Estimates for ideal, clean interfaces

Crystal & Theory & Remark & W$_{sep}$ [J/m²] \\
\hline
Fm-3m PrH2(111) on P63/m Nb3S4(10-10) & surrogate r²SCAN+rVV10 & - & 1.66 \\
TmMg(100)/AlInN$_2$(010) [wurtzite (10-10)] & surrogate r²SCAN+rVV10 & this method failed a lab check: work of separation & 3.19 \\
Ir(111)/ScTe(10$\bar{1}$0) & surrogate r²SCAN+rVV10 & - & 2.07 \\
Cu(111)/Ni$_3$Se$_2$(11$\bar{2}$0) & surrogate r²SCAN+rVV10 & - & 3.03 \\
SrHg(100)/Sb$_2$S$_3$(101) & surrogate r²SCAN+rVV10 & this method failed a lab check: work of separation & 1.76 \\
ScB$_2$(0001)/Cu$_2$HgSiSe$_4$(110) & surrogate r²SCAN+rVV10 & this method failed a lab check: work of separation & 2.51 \\
Mo$_3$Si(100)/AgScO$_2$(01$\bar{1}$2) & surrogate r²SCAN+rVV10 & this method failed a lab check: work of separation & 1.84 \\
Ir(110)/RuAl$_2$(111) & surrogate r²SCAN+rVV10 & this method failed a lab check: work of separation & 5.06 \\
AuSn(0001)/YB$_6$(111) & surrogate r²SCAN+rVV10 & - & 1.56 \\
Nd$_2$O$_2$Te(103)/cubic ZrO$_2$(110) & surrogate r²SCAN+rVV10 & - & 1.32 \\
TmAu(100)/Rb$_2$O(111) & surrogate r²SCAN+rVV10 & this method failed a lab check: work of separation & 0.74 \\
P63/mmc BN(0001) on Fm-3m RbI(100) & surrogate r²SCAN+rVV10 & - & 0.25 \\
Na$_2$O(111)/CuInSe$_2$(101) & surrogate r²SCAN+rVV10 & - & 0.39 \\
HfSiS(001)/Na(111) & surrogate r²SCAN+rVV10 & - & 0.61 \\
Cu(111) on TiSi2(001) (C49 structure) & surrogate r²SCAN+rVV10 & this method has passed no lab check, and failed one on pairs that react & 2.96 \\
NbGe$_2$(10$\bar{1}$0)/Au(111) & surrogate r²SCAN+rVV10 & - & 2.39 \\
Li(110)/AlF$_3$(01$\bar{1}$2) & surrogate r²SCAN+rVV10 & this method failed a lab check: work of separation & 1.05 \\
LaCu$_2$(0001)/RuO$_2$(101) & surrogate r²SCAN+rVV10 & - & 3.46 \\
Al(001)/V-terminated A15-type V$_3$Si(111) stack & surrogate r²SCAN+rVV10 & this method has passed no lab check, and failed one on pairs that react & 3.59 \\
Zr$_2$Ni(101)/B$_6$As(10$\bar{1}$1) & surrogate r²SCAN+rVV10 & this method failed a lab check: work of separation & 5.52 \\
W$_2$C(010)/Ti$_2$C(111) & surrogate r²SCAN+rVV10 & - & 5.4 \\
Tl(0001)/Zr$_2$Se(010) & surrogate r²SCAN+rVV10 & - & 1.68 \\
Fm-3m SnF3(100) on Fd-3m ZnFe2O4(100) & surrogate r²SCAN+rVV10 & - & 1.39 \\
Nb(110)/NbO(100) & surrogate r²SCAN+rVV10 & - & 4.01 \\